# Values estimated by a neural network for real and hypothetical materials (not simulated directly)

Calculations on the (010) surface plane of monoclinic samarium orthoniobate (SmNbO₄) (P2/c, no. 13) with ML-r2SCAN meta-GGA (remark: 4f levels left out) yield an ionisation energy of 7.6 eV.